nickel aluminum hafnium oxide NiAl2HfO6 (space group No. 146) / ML-r2SCAN+U / predicted Eg 4.24 eV
SrBaI4 (space group I4/mcm), neutral I vacancy, I-rich / ML-r2SCAN / formation enthalpy 3.43 eV
Re3Hf/SiO2 / ML-r2SCAN (remark: a learned potential made the glass; this method failed a lab check) / effective workfunction Φ_eff 3.94 eV
AgAsS glass (atomic ratio Ag:As:S = 13:8:79) / ML-r2SCAN with HSE06's shift (remark: a learned potential made the glass; this method failed a lab check) / predicted optical band gap (Tauc) 1.41 eV
ZrZn2Ga (space group P4/mmm), (111) surface / an ML model of the study of adsorption in HSE06 (starting from r2SCAN's structures) / energy of adsorption of OH from the Heyd–Scuseria–Ernzerhof (HSE06) functional -1.36 eV
La6Sb3IrRu5 (space group No. 34) / ML-r2SCAN+rVV10 / elastic shear modulus 33.7 GPa
Pm-3m ScPt3 (110)/P-3m1 ZrTe2 (0001) interface / ML-r2SCAN+rVV10 (remark: this method failed a lab check) / work of separation W_sep 1.53 J/m^2
Au (space group No. 223), dilute Ir solute / ML-r2SCAN / solution energy referenced to the solute's elemental chemical potential 1.16 eV
NiHfGe2O7 (space group No. 1) / ML-r2SCAN / compression modulus 160 GPa
Tl3GdI6 (space group R-3c) / ML-r2SCAN+rVV10 / compression modulus 15.0 GPa
ordered Mg0.5Cd0.5SnP2(101) (space group No. 82) / ML-r2SCAN / ionization potential (IP) 5.20 eV
AlAs/In0.875Ga0.125P on GaP(001) / ML-HSE06 with spin–orbit coupling (remark: this method failed a lab check) / valence band offset ΔEv (positive if lower in In0.875Ga0.125P) -0.20 eV